These calculated values have been blurred a little, so none is exact

Formula; Space group; Case; Functional; Remark; Result
SiC; F-43m; +1 state of Ag atom at an interstitial site, 3C; approximate r2SCAN; -; long-range migration barrier (in all three dimensions) 1.03 eV
diamond cubic Si; Fd-3m; Al on the Si site next to Se in place of one Si atom; approximate HSE06; -; binding energy evaluated at mid-gap 1.26 eV
wurtzite GaN; P63mc; C on Ga's site next to Li on Ga's site; approximate HSE06; -; binding energy associated with C_Ga(+1) + Li_Ga(0) → C_Ga–Li_Ga(+1) 1.31 eV
α-quartz SiO2; -; P occupying one Si site as a nearest neighbour of the Hf-on-Si substitution; approximate HSE06; "Hf_Si–P_Si(-1) has rearranged away from the named sites; the host may rearrange around Hf_Si–P_Si(-1)"; energy released by the reaction Hf_Si(0) + P_Si(-1) → Hf_Si–P_Si(-1) 0.95 eV
HfO2; Pca21; vacant Hf site; approximate HSE06; "v_Hf(-4) may not be converged; v_Hf can rearrange into a lower defect"; -2/-4 level, VBM-referenced 1.63 eV